Values estimated by a neural network for known or invented materials (not first-principles results)

We ran ML-r2SCAN on ZnPd₅ (Cm, No. 8) and found that its maximum plasma frequency is 5.02 eV.

We ran ML-r2SCAN on PtGa₆Sn (Amm2, No. 38) and found that its maximum plasma frequency is 7.15 eV.

We ran ML-r2SCAN on YCoNi₂ (Cmcm, No. 63) and found that its maximum plasma frequency is 3.43 eV.

When Pd9Al2Bi (P4/mmm) is calculated with ML-r2SCAN, the maximum plasma frequency is 3.47 eV.

We ran ML-r2SCAN on Ge3CrCo2 (P4/mmm) and found that its maximum plasma frequency is 3.81 eV.

We ran ML-r2SCAN on CaLa₅In₃ (P6̄2m, No. 189) and found that its maximum plasma frequency is 2.03 eV.

When Al₉Fe₄Ag₅Sn₂ (Pmmn, No. 59) is calculated with ML-r2SCAN, the maximum plasma frequency is 3.35 eV.

When Hf₆ZrAl (Amm2, No. 38) is calculated with ML-r2SCAN, the maximum plasma frequency is 3.14 eV.

When CaYCu₆ (Pmm2, No. 25) is calculated with ML-r2SCAN, the maximum plasma frequency is 5.51 eV.

We ran ML-r2SCAN on Ni₄Se₂Ge₇ (C2/m, No. 12) and found that its maximum plasma frequency is 4.44 eV.

When NiPt₆Sb (C2, No. 5) is calculated with ML-r2SCAN, the maximum plasma frequency is 3.29 eV.

When HfUAs₂S₂ (I4mm, No. 107) is calculated with ML-r2SCAN, the maximum plasma frequency is 3.26 eV.

When DyRe6Ge6 (P63/m) is calculated with ML-r2SCAN, the maximum plasma frequency is 2.80 eV.

We ran ML-r2SCAN on TiYAlC (P6₃mc, No. 186) and found that its maximum plasma frequency is 4.38 eV.

When CoRuSb₆ (C2/m, No. 12) is calculated with ML-r2SCAN, the maximum plasma frequency is 1.96 eV.

We ran ML-r2SCAN on Zr₂IrCu₃In₂ (P4̄m2, No. 115) and found that its maximum plasma frequency is 3.40 eV.